Q: What does ML-r²SCAN+rVV10 give for InAl4P5 in Imm2?
A: The isotropic average of the lattice thermal conductivity tensor at 300 K without isotopic disorder (phonon Boltzmann equation, r2SCAN meta-GGA) is 31.2 W/mK.